{"compound": "LaHfSbO6", "space_group": "P-1, triclinic", "system": "(10-1) surface plane", "method": "ML-r²SCAN+rVV10", "IP [eV]": 6.6}
{"compound": "K6YTa3Ti2CuO14", "space_group": "P-1, triclinic", "method": "ML-r2SCAN", "formation energy [eV atom⁻¹]": -2.6}
{"compound": "Y4SnS2", "space_group": "Cmcm, orthorhombic", "system": "(001) surface plane", "method": "ML-r2SCAN", "work function φ [eV]": 3.2}
{"compound": "Ca4Pd2Cu", "space_group": "R-3m, rhombohedral", "method": "ML-r2SCAN", "plasma frequency [eV]": 3.6}
{"compound": "Co3MnTe4", "space_group": "P-43m, cubic", "method": "ML-HSE06", "predicted band gap [eV]": 1.2}
{"compound": "(C4H4La2)(C4H4O4)", "space_group": "P-1, triclinic", "method": "ML-r²SCAN+rVV10", "effective mass of a hole (m*_h) [m0]": 4}
{"compound": "HfIr6Zn5", "space_group": "Cmmm, orthorhombic", "method": "ML-r2SCAN", "remark": "without LO-TO splitting", "highest phonon wavenumber at q = 0 (without LO–TO splitting) [1/cm]": 242}
{"compound": "TiC(100) on monoclinic Ga2O3(100)", "method": "ML-r²SCAN+rVV10", "remark": "this method failed a lab check", "work of interfacial separation [J m-2]": 1.4}
{"compound": "CuS/β-Ga2O3(001) Schottky junction", "method": "ML-r2SCAN", "areal energy density of the interface [J m-2]": 1.6}
{"compound": "WMo6Cr", "space_group": "P4/mmm, tetragonal", "method": "ML-r2SCAN", "plasma frequency [eV]": 5.8}
{"compound": "La3W electrode on a-HfO2", "method": "ML-r2SCAN", "remark": "a learned potential made the glass; this method failed a lab check", "Φ_m,eff [eV]": 3.3}
{"compound": "amorphous Zr87Sr7Mg6 oxynitride with 46% N", "method": "ML-r²SCAN+rVV10", "remark": "a learned potential made the glass", "elastic modulus [GPa]": 136}
{"compound": "TaO2(110)/K2O(111)", "method": "ML-r²SCAN+rVV10 with HSE06 band edges", "remark": "this method failed a lab check", "n-type SBH [eV]": 2.5}
{"compound": "Sr0.5Pb0.5TiO3/CaZrO3 heterojunction, coherently strained to (001)-oriented Sr0.5Pb0.5Zr0.25Sn0.75O3", "method": "an ML model of a dielectric-dependent hybrid + spin-orbit coupling", "remark": "this method failed a lab check", "barrier height for electrons going from Sr0.5Pb0.5TiO3 to CaZrO3 [eV]": 2.1}
{"compound": "Ni3Ta2O8(SO3)", "space_group": "P-1, triclinic", "system": "(010) surface plane, from the bulk band edges", "method": "ML-HSE06", "IP [eV]": 7.9}
{"compound": "SrSc2Se4", "space_group": "Pnma, orthorhombic", "system": "Se vacancy (VSe)", "method": "ML-r²SCAN with HSE06 band edges", "remark": "further charges may be stable", "(+1/0) charge transition level above the VBM [eV]": 1.8}
{"compound": "Ba2UInSe3S3", "space_group": "P21/m, monoclinic", "method": "ML-HSE06", "predicted band gap [eV]": 1.9}
{"compound": "SrAgTeF", "space_group": "P4/nmm, tetragonal", "method": "ML-r2SCAN", "predicted band gap [eV]": 1.9}
{"compound": "a-In26Sn9.2Al3.1O61.8", "method": "ML-r2SCAN", "remark": "a learned potential made the glass", "static relative permittivity": 15}
{"compound": "CaMg3(CO3)4", "space_group": "R32, rhombohedral", "system": "Fe at the Mg position (FeMg)", "method": "ML-r²SCAN with HSE06 band edges", "remark": "further charges may be stable", "(0/−1) charge transition level above the VBM [eV]": 5.8}
{"compound": "GaTaO4", "space_group": "P2/c, monoclinic", "system": "O vacancy (VO)", "method": "ML-HSE06", "remark": "further charges may be stable", "(+1/0) charge transition level above the VBM [eV]": 3.7}
{"compound": "YAlAgPt4", "space_group": "P42mc, tetragonal", "method": "ML-r²SCAN, quasi-harmonic to first order", "mean linear thermal expansion coefficient at 300 K from r2SCAN [ppm/°C]": 11}
{"compound": "1L-MoSi2N4 on a NbS2 electrode", "method": "ML-r²SCAN+rVV10 with HSE06 band edges", "remark": "this method failed a lab check", "n-type SBH [eV]": 2.0}
{"compound": "1L-GaTe on a ZrN(100) electrode", "method": "ML-r²SCAN+rVV10", "W_ad (unrelaxed) [J m-2]": 1.0}